Estimates, from a fitted model

For each compound: ML-estimated bandgap [eV]; ML-estimated average volume per atom [Å³]
LuAlAs2: 1.4 23.3
copper strontium fluoride (Cu0.47Sr0.53F2): 4.6 14.24
F-43m Ca0.7Hg0.3Se: 2.0 26.3
K0.85Cu0.15Cd4Ga5Se12: 2.2 26.2
LiCl0.03F0.97: 12.1 8.62
sodium titanium tungsten oxide (Na2TiWO6): 3.1 11.48
RbB5PbO9: 3.1 12.47
AlSb0.99P0.01: 1.6 28.9